Estimates, from a fitted model

Each compound, then its ML-estimated fundamental band gap [eV]
Cd₀.₉Zn₀.₁F₂, 6.7
Sr₂ZrV₆Ni₂O₂₁, 2.1
Ba₂Ca₂Al₄O₁₀, 5.8
SmBiS₃ (R-3m), 1.0
HgI₀.₁Br₀.₉, 2.5
Cs₂Na₀.₉₉Ag₀.₀₁YI₆ (P2₁/c), 3.8
Rb₁₀Zn₄Ge₄S₁₇, 3.3
Zn₀.₅₂Mg₀.₄₈Se, 3.4
Rb0.97K0.03NbSe2O7, 4.0
EuSi66, 0.9
KZn₂B₀.₈₅Bi₀.₁₅Cl₂O₃ (R32), 5.7
K₁.₉Na₀.₁Mg₂B₁₂O₂₁, 6.0
CuGaSe₁.₇S₀.₃, 1.8
SrCoS₂, 1.0
K2TlLuF6, 5.7
K₃YbZn₃Ge₂S₁₀, 2.4
BaCaMgSb₂, 0.9
TlPbI₂.₉₅F₀.₀₅, 2.2
Zn₁.₀₀₂As₀.₀₁₉₆Te₀.₉₇Sb₀.₀₀₈₄ (F-43m), 2.1
CaMg₂P₂, 2.1
AgSm₀.₃Y₀.₇SiS₄, 2.9
Zn₀.₈₅Cu₀.₁₅As₀.₀₂O, 2.9
HoFe₀.₄Cr₀.₆O₃, 2.0
Ba₂GdAlO₅, 5.3
LaZnO2, 3.2
CsCd₄Ga₅Se₁₂, 2.3
Li₂AgBiS₃ (P2₁/c), 1.5
Mg₀.₀₈Zn₂.₉₂P₂ (P4₂/nmc), 1.4
ErAs₂YO₈, 5.6
La₄HgAg₆S₁₀ (P-1), 1.9
RhSc(FeO3)2, 1.5
CsNdZnS₃, 3.2